## Zr3Os2AuSb3 (Imm2)
ML-DFT (PBEsol) results
formation energy from the elements: -0.60 eV atom⁻¹

## P63/mmc V2AlC(0001) on R-3c InF3(01-12)
ML-r2SCAN+rVV10 with HSE06 band edges results
remark: this method failed a lab check
electron injection barrier: 0.20 eV